According to ML-r²SCAN, Si$_{0.6}$Al$_{0.2}$Y$_{0.2}$O$_{1.67}$N$_{0.09}$ glass (remark: a learned potential made the glass) has an estimated energy gap including band tails of 4.21 eV.